Surrogate-model predictions

We ran surrogate HSE06 on a complex of substitutional Zn on the B sublattice and Zn at a B site in bulk hexagonal BN and found that its binding energy of the pair in charge state +1 is 0.87 eV.